Estimates, from a fitted model

# ML-estimated formation enthalpy per atom [eV/atom]; ML-estimated compression modulus [GPa]; ML-estimated melting point [kelvins]; ML-estimated thermal conductivity k [W/(m K)]
RbFeBr₄, -1.17, 11.7, 631, 1.0
NaLaBr2O7, -1.13, 43.9, 850, 1.3
Sr₂Zn₃H₁₀, -0.29, 35.7, 736, 2.3
Ba3V3N7, -1.10, 99, 1774, 4.3
Ge₄Pr₂Te₇, -0.71, 42.5, 1111, 0.79
Zr3Cr, -0.03, 98, 1534, 6.6
V₂P, -0.80, 194, 2140, 19
AuSBr₇, -0.15, 9.9, 339, 0.69
HBrO₃, -0.25, 17.3, 366, 1.5
BaZnS₂, -1.73, 52, 1568, 1.4
RbSeF₅, -2.18, 12.8, 473, 0.71
ErV2, 0.01, 89, 1522, 9
YGa3, -0.59, 73, 1264, 42
BaNd₂O₄ (space group #62), -3.50, 104, 2275, 1.8
Li₃S₂, -1.37, 38.4, 1259, 4.4
Pr₂ErN₃, -1.72, 152, 2415, 3.2